A fitted model's guesses for known or invented materials (not first-principles results)

atacamite Cu₂(OH)₃Cl | ML-HSE06 | predicted energy gap 3.67 eV